BaMgAs3O2N5 [P21/c], K on Ba's site, in the growth that favours it most; ML-r²SCAN with HSE06 band edges (remark: further charges may be stable); formation energy with Fermi level in mid gap: 0.77 eV
Zn2SnGeP4 [I-4, #82], vacant P site (Va_P), in the growth regime where the defect forms most readily; ML-r²SCAN with HSE06 band edges (remark: further charges may be stable); formation energy with Fermi level in mid gap: 1.63 eV
Sr2InNbO6 [P2_1/c, #14], substitutional N impurity at the O site (N_O), in the growth regime where the defect forms most readily; ML-r²SCAN with HSE06 band edges (remark: further charges may be stable); formation energy with Fermi level in mid gap: 2.20 eV
HgTl4As4Se [R3m, #160], substitutional F impurity at the Se site (F_Se), in the growth regime where the defect forms most readily; ML-r²SCAN+rVV10 with HSE06 band edges (remark: further charges may be stable); formation energy with Fermi level in mid gap: 0.62 eV
barium germanate (BaGeO3) [C2/c, #15], substitutional Nd impurity at the Ba site (Nd_Ba), in the growth regime where the defect forms most readily; ML-r²SCAN with HSE06 band edges (remark: further charges may be stable); formation energy with Fermi level in mid gap: -0.61 eV
KBiSCl2 [Cmcm, #63], substitutional Ge impurity at the Bi site (Ge_Bi), in the growth regime where the defect forms most readily; ML-r²SCAN with HSE06 band edges (remark: further charges may be stable); formation energy with Fermi level in mid gap: 0.76 eV
Au2BaO10Te2 [#14], antisite Te on the Au sublattice, growth conditions most conducive to defect formation; ML-r²SCAN+rVV10 with HSE06 band edges (remark: further charges may be stable); formation energy with Fermi level in mid gap: 0.90 eV
Zn3SnPN5 [P2_1, #4], substitutional In impurity at the Sn site (In_Sn); an ML model of the study of a defect (r²SCAN+rVV10, against HSE06's band edges, with one trapped carrier's self-interaction removed) (remark: further charges may be stable); defect's formation energy in mid-gap, under the growth that favours it: 0.68 eV
In2Si7SnTe12Rh4 [C2, #5], substitutional F impurity at the Te site (F_Te), in the growth regime where the defect forms most readily; ML-r²SCAN with HSE06 band edges (remark: further charges may be stable); formation energy with Fermi level in mid gap: 1.59 eV
MgCdSe2 [P-4m2], Y on Cd's site, in the growth that favours it most; ML-r²SCAN+rVV10 with HSE06 band edges (remark: further charges may be stable); formation energy with Fermi level in mid gap: 0.55 eV
BaAuSF [Cmme, #67], substitutional Rb impurity at the Ba site (Rb_Ba), in the growth regime where the defect forms most readily; ML-r²SCAN with HSE06 band edges (remark: further charges may be stable); formation energy with Fermi level in mid gap: -0.59 eV
barium superoxide (Ba(O2)2) [P2_1/c, #14], substitutional Ni impurity at the Ba site (Ni_Ba), in the growth regime where the defect forms most readily; ML-r²SCAN with HSE06 band edges (remark: further charges may be stable); formation energy with Fermi level in mid gap: 2.19 eV
HgMgS2 [Pna2_1, #33], antisite S on the Mg sublattice (S_Mg), in the growth regime where the defect forms most readily; ML-r²SCAN+rVV10 with HSE06 band edges (remark: further charges may be stable); formation energy with Fermi level in mid gap: 1.82 eV
Ba2ZrO4 [I4/mmm, #139], Pt in an interstitial position (Pt_i); an ML model of the study of a defect (r²SCAN, against HSE06's band edges) (remark: further charges may be stable); defect's formation energy in mid-gap, under the growth that favours it: 4.17 eV
calcium metasilicate (CaSiO3) [R3c, #161], antisite Ca on the Si sublattice (Ca_Si), in the growth regime where the defect forms most readily; ML-r²SCAN with HSE06 band edges (remark: further charges may be stable); formation energy with Fermi level in mid gap: 1.77 eV
YF3 [Pnma], interstitial H, in the growth that favours it most; ML-r²SCAN with HSE06 band edges (remark: further charges may be stable); formation energy with Fermi level in mid gap: 1.81 eV
Ag2PO3F [C2/c], N on O's site, in the growth that favours it most; ML-r²SCAN with HSE06 band edges (remark: further charges may be stable); formation energy with Fermi level in mid gap: 4.01 eV
Cu2MgGeTe4 [I-42m, #121], antisite Ge on the Mg sublattice (Ge_Mg), in the growth regime where the defect forms most readily; ML-r²SCAN+rVV10 with HSE06 band edges (remark: further charges may be stable); formation energy with Fermi level in mid gap: 0.75 eV
Bi3(TeO6)(BO3) [P6_3, #173], substitutional Be impurity at the B site (Be_B), in the growth regime where the defect forms most readily; ML-r²SCAN with HSE06 band edges (remark: further charges may be stable); formation energy with Fermi level in mid gap: 0.36 eV
Li2HfSe2S [Immm, #71], vacant S site (Va_S), in the growth regime where the defect forms most readily; ML-r²SCAN with HSE06 band edges (remark: further charges may be stable); formation energy with Fermi level in mid gap: 0.48 eV
zirconium tungstate (ZrW2O8) [P2_13, #198], O self-interstitial (O_i), in the growth regime where the defect forms most readily; ML-r²SCAN with HSE06 band edges (remark: further charges may be stable); formation energy with Fermi level in mid gap: 2.07 eV
SrZr(PO4)2 [P-1, #2], substitutional Cl impurity at the O site (Cl_O), in the growth regime where the defect forms most readily; ML-r²SCAN with HSE06 band edges (remark: further charges may be stable); formation energy with Fermi level in mid gap: 1.20 eV
CaZnO2 [Pmc2_1, #26], antisite O on the Ca sublattice (O_Ca), in the growth regime where the defect forms most readily; ML-r²SCAN with HSE06 band edges (remark: further charges may be stable); formation energy with Fermi level in mid gap: 2.81 eV
BaP10 [Cmc2_1, #36], substitutional Sn impurity at the P site (Sn_P), in the growth regime where the defect forms most readily; ML-r²SCAN with HSE06 band edges (remark: further charges may be stable); formation energy with Fermi level in mid gap: 1.04 eV